ML-r2SCAN+rVV10 with HSE06 band edges gives the single-layer phosphorene/tantalum nitride (110) interface (remark: this method failed a lab check) an n-SBH of 0.57 eV.
ML-r2SCAN+rVV10 with HSE06 band edges predicts that the single-layer WSSe (Se side down)/ruthenium(0001) interface (remark: this method failed a lab check) has an n-SBH of 0.98 eV.
ML-r2SCAN+rVV10 with HSE06 band edges predicts that monolayer HfSe2 on NbSe2 (remark: this method failed a lab check) has an n-SBH of 0.88 eV.
ML-r2SCAN+rVV10 with HSE06 band edges gives the single-layer bismuth oxyiodide/zirconium silicon telluride interface (remark: this method failed a lab check) an n-SBH of 0.10 eV.